compound	method	energy per unit interface area [J/m2]
ScAu on InGaP2 (001)	ML-r²SCAN	-0.32